Rough figures, taken from calculations and perturbed at random

wurtzite GaN, Be_Ga-Fe_Ga complex by approximate HSE06 -> transition level above valence band (0/-1) 1.24 eV
θ-Al2O3, 1NN complex of the Si_Al substitutional defect with the Si-on-Al substitution by approximate HSE06 -> charge-conserving binding energy for Si_Al(+1) + Si_Al(+1) → Si_Al–Si_Al(+2) -0.71 eV
polar orthorhombic HfO2, aluminum in place of one hafnium atom by approximate HSE06 -> (0/-1) level measured from the valence band maximum 1.29 eV
4H-SiC, single Si atom replacing C in the first coordination shell of C substituting for Si by approximate HSE06 -> ε(+1/0) referenced to the valence band edge 0.05 eV